crystal, space group, theory, predicted band gap [eV]
triclinic Cs8Cd9Si4Hg3As16, "P-1, no. 2", ML-HSEsol, 1.16
C28H28Br2Y2O12, P-1, ML-HSE06, 4.21
RbP3O8, P-3, ML-DD-r2SCANH with spin-orbit coupling, 9.88
cubic La12TiO20, "I23, no. 197", ML-GW (G0W0 from r2SCAN), 5.53
triclinic Ga19Te30, "P1, no. 1", ML-HSE06, 0.82
BaHgTeS, Pm, ML-HSE06, 1.52
orthorhombic MgTi2O6, "Amm2, no. 38", ML-HSE06, 3.22
monoclinic In4CoO9, "P2, no. 3", ML-DD-r2SCANH with spin-orbit coupling, 1.68